crystal  symmetry  method  localized surface plasmon resonance quality factor −ε$_1$/ε$_2$ at 633 nm
intermetallic La$_3$ZnAl  Cmcm, No. 63  ML-DFT (r2SCAN)  0.25
Sr6GaCo3Cu  Pmm2  ML-DFT (r2SCAN)  0.18
intermetallic Sc$_2$NiCu  Fm$\bar{3}$m, No. 225  ML-DFT (r2SCAN)  0.08
intermetallic Mg$_2$RhGa$_6$  P$\bar{3}$m1, No. 164  ML-DFT (r2SCAN)  0.33
intermetallic Ta$_4$Co$_4$Mo$_2$Pd$_5$  Cmmm, No. 65  ML-DFT (r2SCAN)  0.01
Ti3TeAs2PO  Pca21  ML-DFT (r2SCAN)  0.00
intermetallic MgBa$_2$  I4/mmm, No. 139  ML-DFT (r2SCAN)  0.53
Mg2Ru2Rh  C2/m  ML-DFT (r2SCAN)  0.09
CuMg$_4$PtSi$_4$Zn$_2$  Fmmm, No. 69  ML-DFT (r2SCAN)  0.06
lanthanum indium oxide (La$_3$InO)  Cmmm, No. 65  ML-r2SCAN+rVV10  0.35
intermetallic Ba$_3$Au$_4$In$_4$  Immm, No. 71  ML-DFT (r2SCAN)  0.37
BaCoMgGe2  R-3m  ML-DFT (r2SCAN)  0.03
intermetallic SrAg$_2$Zn$_9$  R$\bar{3}$m, No. 166  ML-DFT (r2SCAN)  0.21
intermetallic V$_2$NiPt$_3$  P4/mmm, No. 123  ML-DFT (r2SCAN)  0.11
Zr3Au2Cu  P4/mmm  ML-DFT (r2SCAN)  0.61
intermetallic Pd$_9$Au$_2$Ag  P4/mmm, No. 123  ML-DFT (r2SCAN)  0.72